Estimates, from a fitted model

The accepted ML-estimated linear thermal expansion coefficient of Zn₁.₃Cu₀.₇ is 27.1 10⁻⁶/K.
The accepted ML-estimated forbidden gap of Ni₀.₉₂Mg₀.₀₈Sb₂O₆ is 3.1 electron-volts.
The accepted ML-estimated static dielectric constant of Na₀.₈Ag₁.₂MoO₄ is 14.9.
The accepted ML-estimated forbidden gap of Ce₃I₂PS₅ is 2.1 electron-volts.